Predictions of a model fitted to DFT for materials that may not exist (not calculations).

Calculations on CaCuN [P42/mmc] (at 300 K) with ML-DFT (r2SCAN) yield a frequency below which phonons contribute 90% of κL of 238 cm-1.
With ML-r²SCAN+rVV10, we obtain for SiOSe [P21/c] (temperature: 300 K) a frequency below which phonons contribute 90% of κL of 411 cm-1.
Calculations on VSe2S6 [P1] (temperature: 300 K) with ML-r²SCAN+rVV10 yield a frequency below which phonons contribute 90% of κL of 104 cm-1.
Calculations on GeTiO4 [P-1] (temperature: 300 K) with ML-DFT (r2SCAN) yield a frequency below which phonons contribute 90% of κL of 245 cm-1.
With ML-r²SCAN+rVV10, we obtain for PtMo2O8 [C2/m] (at 300 K) a frequency below which phonons contribute 90% of κL of 185 cm-1.
With ML-DFT (r2SCAN), we obtain for Sn2Ca2As3P [C2] (temperature: 300 K) a frequency below which phonons contribute 90% of κL of 109 cm-1.
Calculations on In4HgP4Se [R3m] (temperature: 300 K) with ML-DFT (r2SCAN) yield a frequency below which phonons contribute 90% of κL of 122 cm-1.
With ML-DFT (r2SCAN), we obtain for Np4Sr2Na3Sb2S7O12 [C2/m] (temperature: 300 K) a frequency below which phonons contribute 90% of κL of 186 cm-1.
Calculations on SnLa2S5 [P3] (temperature: 300 K) with ML-DFT (r2SCAN) yield a frequency below which phonons contribute 90% of κL of 100 cm-1.
With ML-DFT (r2SCAN), we obtain for Al2CaAs2 [R-3m] (temperature: 300 K) a frequency below which phonons contribute 90% of κL of 156 cm-1.
Calculations on ReCsKH9 [Pnma] (temperature: 300 K) with ML-DFT (r2SCAN) yield a frequency below which phonons contribute 90% of κL of 58.7 cm-1.
Calculations on Cu12Zn2MgO15 [C2/m] (temperature: 300 K) with ML-r²SCAN+U yield a frequency below which phonons contribute 90% of κL of 193 cm-1.